Estimates for ideal, clean interfaces

| Compound | Method | Remark | Work of separation [J/m²] |
|---|---|---|---|
| hcp Os(0001)/tetragonal Ti2N(210) stack | ML-r2SCAN+rVV10 | - | 4.81 |
| α-Al(111)/orthorhombic PbBr2(100) stack | ML-r2SCAN+rVV10 | this method failed a lab check: work of separation | 0.31 |
| Fm-3m Li2Se(111) on Immm Rb2PtS2(011) | ML-r2SCAN+rVV10 | - | 0.38 |
| cubic Ca(111)/cubic YbHg(110) stack | ML-r2SCAN+rVV10 | - | 1.4 |
| YOF(0001) (rhombohedral oxyfluoride type) covered by Pt3Sn(111) | ML-r2SCAN+rVV10 | this method failed a lab check: a work of adhesion's change between two substrates | 0.45 |
| hexagonal TiB2(0001)/hexagonal HfB2(0001) stack | ML-r2SCAN+rVV10 | - | 8.71 |
| Pn-3m Ag2O(110) on R-3 NaBiO3(0001) | ML-r2SCAN+rVV10 | - | 0.91 |
| hexagonal MnAs(10-11)/orthorhombic InVO4(010) stack | ML-r2SCAN+rVV10 | this method failed a lab check: work of separation | 1.24 |
| Pd(001) on Sn-ended Ti2SnC(0001) (211 MAX structure) | ML-r2SCAN+rVV10 | this method has passed no lab check, and failed one on pairs that react | 3.91 |
| orthorhombic P(010)/cubic SrS(100) stack | ML-r2SCAN+rVV10 | - | 0.51 |
| antifluorite Ir2P(110)/tetragonal BaWO4(001) stack | ML-r2SCAN+rVV10 | this method failed a lab check: work of separation | 0.65 |
| face-centered cubic Ag(111)/hexagonal LaBr3(10-10) stack | ML-r2SCAN+rVV10 | this method failed a lab check: work of separation | 0.42 |
| Nb-ended NbB2(0001) (aluminium diboride type) covered by Ru(0001) | ML-r2SCAN+rVV10 | this method has passed no lab check, and failed one on pairs that react | 6.07 |
| I4/mmm VNi3(101) on Pm-3m PrCd(100) | ML-r2SCAN+rVV10 | - | 3.75 |
| hexagonal YB2(10-11)/cubic PbTe(100) stack | ML-r2SCAN+rVV10 | this method failed a lab check: work of separation | 1.43 |
| cubic TiRu(110)/orthorhombic SrCaGe(100) stack | ML-r2SCAN+rVV10 | this method failed a lab check: work of separation | 1.51 |
| cubic Laves phase HfMo2(111)/cubic Rb2S(111) stack | ML-r2SCAN+rVV10 | this method failed a lab check: work of separation | 1.58 |
| hexagonal YB2(10-10)/X1-La2SiO5(10-1) stack | ML-r2SCAN+rVV10 | this method failed a lab check: work of separation | 1.98 |
| Pm-3m YMg(110) on Fm-3m Ni(100) | ML-r2SCAN+rVV10 | - | 3.61 |
| tetragonal Sn(100)/delafossite PtCoO2(11-20) stack | ML-r2SCAN+rVV10 | - | 2.06 |
| ilmenite-type CaSnO3(0001)/tetragonal Ga2AsP(100) [zincblende (110)] stack | ML-r2SCAN+rVV10 | - | 0.41 |
| hexagonal Cr2AlC(0001)/hexagonal BaAgP(10-10) stack | ML-r2SCAN+rVV10 | this method failed a lab check: work of separation | 1.47 |
| orthorhombic Y4C5(010)/zircon-type CaCrO4(100) stack | ML-r2SCAN+rVV10 | this method failed a lab check: work of separation | 2.92 |
| bcc Mo(100)/cubic ScF3(110) stack | ML-r2SCAN+rVV10 | this method failed a lab check: work of separation | 1 |